Rough figures, taken from calculations and perturbed at random

At the approximate r2SCAN level, the +3 state of F substituting O and migrating via a O vacancy in In2O3 (bixbyite) (remark: The guest and the vacancy have formal charges of one sign, so they may repel, and be kept together only by the definition) shows a hopping barrier for long-range diffusion (in all three dimensions) of 1.22 eV. According to approximate r2SCAN, the -2 state of S in interstitial configuration in Hf0.5Zr0.5O2 in hafnia's polar orthorhombic form, with Hf and Zr in alternate (001) planes (remark: In r2SCAN a form with the displaced host atom further from the guest, or the host further rearranged, lies up to 0.2 eV below the lowest compact form) has a kinetic barrier to long-range diffusion (within the (0 1 0) plane) of 1.81 eV. At the approximate HSE06 level, S(N) diffusing via V(N) with charge +2 in Si3N4 (β-phase) shows an activation energy for migration (in all three dimensions) of 5.13 eV. At the approximate HSE06 level, He(i)^0 in BN (space group F-43m) (zinc-blende) shows a migration barrier (in all three dimensions) of 2.57 eV.